# Estimates from a network trained on simulations for possibly hypothetical materials (not calculations)

Calculations on Bi2In4S9 (001) [P21/m] on a MoTe2 (0001) [P63/mmc] substrate with ML-r2SCAN+rVV10 with HSE06 band edges yield a valence-band offset (Bi2In4S9 minus MoTe2) of -0.81 eV.